Estimates, from a fitted model

# ML-estimated Debye characteristic temperature [kelvin]; ML-estimated incompressibility [GPa]; ML-estimated formation enthalpy [eV/atom]; ML-estimated thermal conductivity [W/(m K)]
PdAgSe2, 180, 66, -0.22, 1.0
K0.1Sr0.9PdSi3, 362, 88, -0.50, 23
Ca3ZrSi3Rh2O14, 524, 132, -2.89, 2.8
Au2CuO, 159, 93, -0.12, 2.1
C2GdPt [Amm2, No. 38], 346, 166, -0.49, 10
SnRuTa, 261, 168, -0.24, 7.7
Zn3Cs2S4, 226, 31.2, -1.22, 1.1
Fe0.24Mn0.76S [Fm-3m], 306, 65, -0.88, 2.5
Fe2.92Ge1.02Te1.6Se0.4, 216, 46.0, -0.18, 4.0
MgLuSb, 255, 60, -0.73, 15
Fe6AsSn6 [P6/mmm], 320, 106, -0.08, 5.7
SnIrMn3, 326, 119, -0.19, 7.1
Cd2Te6P2 [P21/c, No. 14], 153, 28.9, -0.19, 0.9
EuAlNiP2O5, 426, 89, -2.60, 2.9
LuRbTe2, 172, 30.7, -1.52, 1.7
Si7Sr3O15, 508, 83, -3.24, 2.9
Ca0.22Sr0.78Pd3P, 234, 110, -0.84, 16
ZrTaTi, 183, 113, -0.04, 15
FeYGe, 340, 98, -0.61, 4.2
Sn18AgLi12Sr10, 233, 35.8, -0.53, 4.1
Y2Si3Ni, 454, 100, -0.87, 17
MoHfO6, 299, 52, -2.52, 3.8
YPbPt, 218, 112, -0.93, 12
Na0.57Ca0.43Cu3Ru4O12, 528, 226, -1.20, 6.0